ML estimates for materials that may not exist.

monolayer InSe on Hf(0001) by ML-r2SCAN+rVV10 -> ideal work of separation (unrelaxed) 4.65 J/m^2
Re(10-10) contact to monolayer WSi₂N₄ by ML-r2SCAN+rVV10 -> ideal work of separation (unrelaxed) 0.52 J/m^2
TaC(100) contact to monolayer WSSe (S side down) by ML-r2SCAN+rVV10 -> ideal work of separation (unrelaxed) 0.67 J/m^2
Re(10-10) contact to monolayer SnS by ML-r2SCAN+rVV10 -> ideal work of separation (unrelaxed) 3.11 J/m^2
TiN(110) contact to monolayer α-In₂Se₃ (tetrahedral In down) by ML-r2SCAN+rVV10 -> ideal work of separation (unrelaxed) 2.77 J/m^2
CoSi₂(110) contact to monolayer ZrS₃ by ML-r2SCAN+rVV10 -> ideal work of separation (unrelaxed) 1.18 J/m^2
monolayer ZrSe2 on IrTe2 by ML-r2SCAN+rVV10 -> ideal work of separation (unrelaxed) 0.30 J/m^2
monolayer HfSe2 on IrTe2 by ML-r2SCAN+rVV10 -> ideal work of separation (unrelaxed) 0.28 J/m^2
monolayer SnO on TaN(110) by ML-r2SCAN+rVV10 -> ideal work of separation (unrelaxed) 1.92 J/m^2
Pt(110) contact to monolayer antimonene by ML-r2SCAN+rVV10 -> ideal work of separation (unrelaxed) 3.27 J/m^2
TaN(110) contact to monolayer ZrS₂ by ML-r2SCAN+rVV10 -> ideal work of separation (unrelaxed) 2.23 J/m^2
TiSe₂ contact to monolayer GeSe by ML-r2SCAN+rVV10 -> ideal work of separation (unrelaxed) 0.34 J/m^2